Task: estimate the ML-r²SCAN+rVV10 result for fcc Cu (110) covered by cubic V3Sb (111), lattice match 2 (remark: this method failed a lab check).
Answer: ideal work of separation (W_sep) 3.94 J/m2

Task: estimate the ML-HSE06 result for a RbY(SnO3)I2(001) slab (space group P-1) (from the bulk band edges).
Answer: ionisation energy 6.23 eV

Q: What does ML-r²SCAN+rVV10 with HSE06 band edges give for a rock-salt KI (100)/orthorhombic Sc2S3 (001) heterostructure?
A: The valence band offset Ev(KI) − Ev(Sc2S3) is -0.74 eV.

Task: estimate the ML-r²SCAN+rVV10 with HSE06 band edges result for fcc Cu (100)/tetragonal Si3Ge (210) [diamond structure (310)] (remark: this method failed a lab check).
Answer: n-type SBH 0.51 eV

Q: What does ML-HSE06 give for a Mg2Be3C5N10(121) slab (space group Pnma) (from the bulk band edges)?
A: The ionisation energy is 7.32 eV.

Task: estimate the ML-r²SCAN+rVV10 result for hcp Lu (10-10) covered by cubic YN (100) (remark: this method failed a lab check).
Answer: ideal work of separation (W_sep) 1.85 J/m2

Task: estimate the ML-r²SCAN+rVV10 with HSE06 band edges result for C15 NdMg2 (100)/hexagonal InGaO3 (10-12) (remark: this method failed a lab check; 4f levels left out).
Answer: n-type SBH -0.52 eV

Task: estimate the ML-r²SCAN+rVV10 with HSE06 band edges result for the Pb (111)–ML SnS interface (remark: this method failed a lab check).
Answer: n-type SBH 0.77 eV

Task: estimate the ML-r²SCAN+rVV10 result for amorphous Ga15Se85 (remark: a learned potential made the glass).
Answer: energy of formation ΔEf -0.14 eV atom⁻¹

Task: estimate the ML-HSE06 result for BiNi2BP2O10 (space group P21/m).
Answer: optical dielectric constant 3.44

Q: What does ML-r²SCAN with HSE06's shift give for amorphous Ta47Ti45Zr8 oxide (remark: a learned potential made the glass; this method failed a lab check)?
A: The predicted Tauc gap energy ET is 4.26 eV.

Q: What does ML-r²SCAN with hybrid band edges give for the interface between a-Lu0.5Si0.5O0.39N0.91 and GaN (remark: a learned potential made the glass; this method failed a lab check)?
A: The conduction band offset (Lu0.5Si0.5O0.39N0.91 relative to GaN) is 1.45 eV.

Q: What does ML-r2SCAN give for ZnAg5Pt6 (space group C2/m)?
A: The formation energy is -0.12 eV atom⁻¹.

Q: What does ML-r2SCAN give for a neutral Sb vacancy in Sc5VSb3 (space group P63/mcm) (Sb-rich)?
A: The formation energy is 4.03 eV.

Task: estimate the ML-r2SCAN result for a La4Al2Ge3Pd8Pt3(10-11) slab (space group P3m1).
Answer: surface energy σ 1.21 J/m2

Q: What does ML-r²SCAN+rVV10 give for C10H8BrN3O4 (space group P21)?
A: The electron effective mass is 8.7 m_e.